Machine-learning estimates, not calculations

monoclinic HfO2 [P21/c], Cd on Hf's site next to Zr on Hf's site
functional: ML-HSE06
remark: shallow levels aren't counted
trap depth Ec − Et (+/0): 5.32 eV

α-aluminium oxide [R-3c, no. 167], N_O-S_O complex
functional: estimated HSE06
remark: shallow levels aren't counted
trap depth Ec − Et (5+/4+): 7.81 eV

zinc-blende GaSb [F-43m], S on Sb's site next to Ti on Ga's site
functional: ML-predicted HSE06
remark: shallow levels aren't counted
trap depth Ec − Et (2+/0): 0.41 eV

3C-carborundum [F-43m, no. 216], Ag_C-Ge_C complex
functional: ML-HSE06
remark: shallow levels aren't counted
trap depth Ec − Et (+/0): 1.3 eV